Machine-learning estimates, not calculations

* monoclinic ZrO2, substitutional In on the Zr site paired with interstitial Co at nearest-neighbour distance: ML-estimated HSE06 (remark: shallow levels aren't counted) transition level for 0/-1 relative to the VBM 4.14 eV
* α-Al2O3 (R-3c), tellurium replacing an oxygen atom beside a Mg_Al substitution: estimated HSE06 (remark: shallow levels aren't counted) +2/+1 thermodynamic level (from VBM) 1.29 eV
* wurtzite GaN, substitutional barium on the gallium sublattice next to a Te_N substitution: ML-predicted HSE06 (remark: shallow levels aren't counted) transition level above valence band (+2/+1) 0.61 eV
* α-quartz SiO2 (P3221), Be substituting for Si next to substitutional Mg on the Si site: surrogate HSE06 (remark: shallow levels aren't counted) location of ε(0/-1) above the valence band edge 2.54 eV
* litharge-type SnO, Be on the Sn sublattice adjacent to the N interstitial: ML-estimated HSE06 (remark: shallow levels aren't counted) +1/0 ionization level above the VBM 0.22 eV
* HfZrO4 (Pc), Fe on Hf's site next to Li on Hf's site, an ordered alloy: ML-estimated HSE06 (remark: shallow levels aren't counted) position of the -2/-4 level above the VBM 1.91 eV
* β-Si3N4, La substituting for Si next to Ti in place of one Si atom: ML-estimated HSE06 (remark: shallow levels aren't counted) transition level above valence band (+1/0) 0.67 eV
* rutile TiO2, 1NN complex of interstitial Co with the H interstitial: ML-HSE06 (remark: shallow levels aren't counted) ε(+4/+3) − E_V 1 eV